Surrogate-model predictions

Within estimated HSE06 hybrid DFT, an interstitial vanadium atom neighboring a sulfur dopant on an oxygen site in monoclinic HfO<sub>2</sub> in P2<sub>1</sub>/c, #14 (remark: shallow levels aren't counted) is found to have a (2-/3-) thermodynamic transition level below the conduction band edge of 0.02 eV.

The Be_Si-Bi_C complex in 4H-SiC was studied in estimated HSE06, where its binding energy associated with Be_Si(-1) + Bi_C(+1) → Be_Si–Bi_C(0) equals 2.87 eV.